Machine-learning estimates, not calculations

wurtzite GaN [P63mc], P on N's site next to Y on Ga's site by ML-DFT-HSE06 → binding energy (positive if they attract) (between neutral defects) -0.44 eV
h-boron nitride [P6$_{3}$/mmc, hexagonal], substitutional Fe on the B site paired with substitutional Mg on the B site by estimated DFT-HSE06 (remark: shallow levels aren't counted) → transition level above valence band (0/-1) 2.43 eV
beta-gallium oxide, substitutional Si on the Ga site paired with Co in an interstitial position by estimated DFT-HSE06 (remark: shallow levels aren't counted) → transition level above valence band (+3/+2) 2.15 eV
diamond cubic Si [Fd-3m], O on Si's site next to Sb on Si's site by estimated DFT-HSE06 (remark: shallow levels aren't counted) → transition level above valence band (+1/0) 0.77 eV
wurtzite beryllium oxide [P6$_{3}$mc, hexagonal], V$_\text{Be}$-mediated Y$_\text{Be}$ diffusion, q = -1 by ML-predicted DFT-HSE06 → migration barrier 2.43 eV
rhombohedral yttrium oxyfluoride [R-3m, rhombohedral], Cd$_\text{i}$ migration, q = 0 by estimated DFT-r2SCAN → migration barrier 1.09 eV
MgO [Fm-3m], Ti on Mg's site next to interstitial Cl by ML-predicted DFT-HSE06 → binding energy (positive if they attract) (Ti_Mg(+1) + Cl_i(0) → Ti_Mg–Cl_i(+1)) 0.87 eV
rutile TiO2 [P42/mnm], La on Ti's site next to interstitial H by estimated DFT-HSE06 → binding energy (positive if they attract) (La_Ti(+1) + H_i(+1) → La_Ti–H_i(+2)) 0.08 eV
monoclinic hafnium oxide, substitutional Cd on the Hf site paired with substitutional Si on the O site by estimated DFT-HSE06 → binding energy (positive if they attract) (between neutral defects) 5.83 eV
alpha-quartz silica, substitutional Ca on the Si site paired with substitutional Sn on the Si site by ML-DFT-HSE06 (remark: shallow levels aren't counted) → transition level above valence band (0/-1) 2.84 eV
alpha-alumina [R-3c, rhombohedral], substitutional Fe on the Al site paired with substitutional Lu on the Al site by ML-predicted DFT-HSE06 (remark: shallow levels aren't counted) → transition level above valence band (0/-1) 4.19 eV
hexagonal lanthanum oxide, substitutional Ge on the La site paired with Mn in an interstitial position by ML-estimated DFT-HSE06 → binding energy (positive if they attract) (Ge_La(+1) + Mn_i(+5) → Ge_La–Mn_i(+6)) 0.6 eV
wurtzite ZnO [P63mc], Ga on Zn's site next to interstitial vanadium (V, which isn't a vacancy) by ML-estimated DFT-HSE06 → binding energy (positive if they attract) (Ga_Zn(+1) + vanadium_i(+3) → Ga_Zn–vanadium_i(+4)) -1.49 eV
fluorite-type calcium fluoride [Fm-3m, cubic], As$_\text{i}$ migration, q = -1 by estimated DFT-r2SCAN → migration barrier 0.68 eV
zinc blende ZnSe, substitutional C on the Se site paired with H in an interstitial position by ML-predicted DFT-HSE06 → binding energy (positive if they attract) (Fermi level at the conduction band's bottom) 1.05 eV
bixbyite yttrium oxide [Ia-3, cubic], Na$_\text{i}$ migration, q = +1 by ML-estimated DFT-r2SCAN → migration barrier 1.41 eV
cubic cadmium telluride, substitutional Mg on the Cd site paired with substitutional P on the Te site by ML-estimated DFT-HSE06 → binding energy (positive if they attract) (Fermi level at mid-gap) 0.2 eV
SnO [P4/nmm], Br migration by the interstitial mechanism, tetragonal, charge -1 by estimated DFT-r2SCAN → migration barrier 0.25 eV
rutile germanium dioxide [P4$_{2}$/mnm, tetragonal], substitutional As on the Ge site paired with substitutional Hf on the Ge site by surrogate DFT-HSE06 → binding energy (positive if they attract) (between neutral defects) 0.12 eV
monoclinic zirconia, substitutional Nb on the Zr site paired with substitutional Nb on the Zr site by ML-predicted DFT-HSE06 → binding energy (positive if they attract) (Nb_Zr(0) + Nb_Zr(+1) → Nb_Zr–Nb_Zr(+1)) 0.11 eV
wurtzite aluminum nitride, substitutional Ga on the Al site paired with Cr in an interstitial position by ML-predicted DFT-HSE06 → binding energy (positive if they attract) (Ga_Al(0) + Cr_i(+3) → Ga_Al–Cr_i(+3)) 0.04 eV
4H-silicon carbide [P6$_{3}$mc, hexagonal], substitutional Bi on the Si site paired with substitutional P on the C site by ML-DFT-HSE06 → binding energy (positive if they attract) (between neutral defects) 1.48 eV
cubic gallium phosphide, substitutional B on the Ga site paired with substitutional Mg on the Ga site by ML-estimated DFT-HSE06 → binding energy (positive if they attract) (Fermi level at mid-gap) 0.09 eV
bixbyite indium oxide, H in an interstitial position paired with N in an interstitial position by surrogate DFT-HSE06 (remark: shallow levels aren't counted) → transition level above valence band (+3/+2) 0.81 eV
InGaZnO4 [P2/m], Mg on Zn's site next to Te on O's site, an ordered alloy by estimated DFT-HSE06 → binding energy (positive if they attract) (Mg_Zn(0) + Te_O(+2) → Mg_Zn–Te_O(+2)) 0.09 eV
tetragonal strontium titanate, substitutional Be on the Ti site paired with substitutional K on the Ti site by ML-DFT-HSE06 (remark: shallow levels aren't counted) → transition level above valence band (-1/-3) 1.11 eV
HZO [Pc, monoclinic], Co in an interstitial position paired with N in an interstitial position, ordered alloy by ML-DFT-HSE06 (remark: shallow levels aren't counted) → transition level above valence band (+3/+2) 2.07 eV
ZnTe [F-43m], Cr migration by the interstitial mechanism, zinc-blende, charge +3 by estimated DFT-HSE06 → migration barrier 1.1 eV
BAs [F-43m], Hf migration by the vacancy mechanism, zinc-blende, on B's site, paired with a vacancy of B, charge +1 by estimated DFT-r2SCAN → migration barrier 4.05 eV
cubic Sc2O3 [Ia-3], Al on Sc's site next to Hf on Sc's site by ML-predicted DFT-HSE06 (remark: shallow levels aren't counted) → transition level above valence band (-1/-2) 5.69 eV
ceria (CeO$_{2}$) [Fm-3m, cubic], substitutional In on the Ce site paired with substitutional Mo on the Ce site by ML-predicted DFT-HSE06 → binding energy (positive if they attract) (In_Ce(-1) + Mo_Ce(-1) → In_Ce–Mo_Ce(-2)) 0.11 eV
HfSiO4 [I41/amd], Al on Si's site next to P on Hf's site by estimated DFT-HSE06 → binding energy (positive if they attract) (Al_Si(0) + P_Hf(+1) → Al_Si–P_Hf(+1)) 0.74 eV